# Properties predicted by machine learning for real and hypothetical materials (not first-principles results)

Q: What does ML-r2SCAN with HSE06's shift give for amorphous Ge71Y25Ti4 oxide (remark: a learned potential made the glass; this method failed a lab check)?
A: The predicted Tauc gap is 4.65 eV.

Q: What does ML-r²SCAN give for Na3LaP8 [Fm-3m, #225]?
A: The total (electronic + ionic) dielectric constant is 12.2.